Approximate values: calculated results with some random noise added.

According to approximate r2SCAN+rVV10 with HSE06 band edges, the electron barrier for the hexagonal Ru(10-10)/cubic Si(100) interface (remark: this method failed a lab check: a barrier's change between two metals on one substrate) equals 0.7 eV.
The value we adopt for the approximate HSE06 + spin-orbit coupling electron barrier from the first layer into the second of In0.5Al0.3125Ga0.1875As/In0.3125Ga0.6875As0.9375Sb0.0625 on InP(110) is about -0.32 eV.
For an interfacial Be_Ge or Be_Si defect in the Ge/Si(110) heterostructure (0.8×10¹⁴ atoms/cm²), approximate r2SCAN gives the segregation energy (from the interior of Ge) as about 0.14 eV.
At the approximate r2SCAN level, the unrelaxed work of separation for the crystalline Ti3Nb/amorphous HfO2 interface, with 7 interfacial O atoms per nm² (remark: a learned potential made the glass) is 3.52 J/m².
The approximate HSE06 value of the metastable transition level below conduction band (0/-1) for V_O–H_i in Si2N2O (Cmc2_1, no. 36) (remark: the atom fills the vacancy) is about 3.1 eV.
With approximate r2SCAN, the migration barrier (in all three dimensions) for gallium hopping between interstitial positions in bixbyite Sc2O3 (Ia-3, no. 206, charge state +1) is 0.82 eV.
Going by approximate r2SCAN, the migration barrier (in all three dimensions) for silicon hopping between interstitial positions in garnet Y3Al5O12 (Ia-3d, no. 230, charge state +2) (remark: 1 of the search's elastic bands or relaxations gave no result, which could hide a lower path; In r2SCAN a form with the displaced host atom further from the guest, or the host further rearranged, lies up to 0.4 eV below the lowest compact form) should be 1.4 eV.
We consider C_O–Cl_O in m-ZrO2 (remark: a level of C_O–Cl_O may be missing), for which the approximate HSE06 transition level below conduction band (-1/-2) is about -0.09 eV.
Property: upper bound on the migration barrier (within the (1 0 0) plane); system: P migration by the interstitial mechanism in Al2O3 (C2/m, θ-phase, charge +5) (remark: r2SCAN's barrier changed by +0.41 eV from the smaller supercell to the larger, so it may not be converged in the cell's size; In r2SCAN a form with the displaced host atom further from the guest, or the host further rearranged, lies up to 0.6 eV below the lowest compact form); approximate r2SCAN value: about 3.45 eV.
The short answer is that the approximate r2SCAN segregation energy at the deepest site for the Rh(Os) alloy at 550 K is about 0.05 eV.
As for a Σ3(111) GB in Mo with O segregated to the large-volume substitutional site in a 2-fold supercell, the segregation energy per defect with approximate r2SCAN (Ansatz, on a learned potential's structure, grain ang: 15, mesh ang: 32, relaxed ang: 10) comes out at -0.47 eV.
